Mg3Sr4Y (space group P-4m2) / ML-r2SCAN / ρ_0λ product 28.9 ×10⁻¹⁶ Ω m²
Ca22ReAu8N10 (space group P63/mcm) / ML-r2SCAN / ρ_0λ product 61.9 ×10⁻¹⁶ Ω m²
Sr2Ba7 (space group P-62m) / ML-r2SCAN / ρ_0λ product 67 ×10⁻¹⁶ Ω m²
La16AuC3Se3O13 (space group P2/m) / ML-r2SCAN / ρ_0λ product 55.3 ×10⁻¹⁶ Ω m²
NbRhNi2 (space group P4/mmm) / ML-r2SCAN / ρ_0λ product 25.6 ×10⁻¹⁶ Ω m²
Mg3Au4Zn2 (space group R-3) / ML-r2SCAN / ρ_0λ product 12.3 ×10⁻¹⁶ Ω m²
Pt7CuSn2 (space group I4/mmm) / ML-r2SCAN / ρ_0λ product 12.0 ×10⁻¹⁶ Ω m²
Sr8Zn4NiIr (space group P4/mmm) / ML-r2SCAN / ρ_0λ product 24.0 ×10⁻¹⁶ Ω m²